Surrogate-model predictions for known or invented materials (not simulated directly):

ML-r²SCAN+rVV10 run on a-Ge23.1Pb6Ta3.9La2.1O65 (remark: a learned potential made the glass) finished: E_form = -2.0 eV/atom
ML-DFT-r2SCAN run on monoclinic Zr3Y2N6(1 0 -1) surface [C2/m, no. 12] finished: surface formation energy = 1.2 J/m^2
ML-DFT-r2SCAN run on Li3Mg2AuTe6 [C2/m] finished: m_h* = 0.6 m_e
ML-DFT-HSE06 run on monoclinic Mg2Ge2As3P [C2, no. 5], phosphorus monovacancy (remark: further charges may be stable) finished: (0/+) CTL above the VBM = 0.5 eV
ML-r²SCANh run on monoclinic NpPb2TeO8 [P21/c, no. 14] (remark: without LO-TO splitting) finished: highest-frequency Γ mode without LO–TO splitting = 791 cm-1
ML-HSE06+SOC run on CdSe/Al0.25Ga0.75As0.125Sb0.875 interface, strained to In0.75Ga0.25As (001) (remark: this method failed a lab check) finished: VBM of CdSe relative to Al0.25Ga0.75As0.125Sb0.875 = -1.3 eV
ML-DFT-r2SCAN run on orthorhombic Nb2NaO4(1 0 1) surface [Imm2, no. 44] finished: vacuum work function = 3.0 eV
ML-HSE06+SOC run on MgTe0.25Se0.75/Al0.375Ga0.625As0.5625Sb0.4375 interface, strained to GaSb (110) (remark: this method failed a lab check) finished: VBM of MgSe0.75Te0.25 relative to Al0.375Ga0.625As0.5625Sb0.4375 = -1.7 eV
ML-DFT-HSE06 run on monoclinic Ni2GaIn2AlO8 [P21, no. 4] finished: estimated bandgap = 3.0 eV
ML-r²SCAN+rVV10 run on Pb(111) on scheelite-structured BaWO4(101) (remark: this method failed a lab check) finished: work of separation W_sep = 0.3 J/m^2
ML-DFT-r2SCAN run on trigonal Ga2Fe6CaSc3 [P3m1, no. 156] finished: estimated bandgap = 0.0 eV
ML-r²SCAN+rVV10 run on monoclinic ZnAt3 [C2/m, no. 12] finished: electron effective mass m* = 0.4 m_e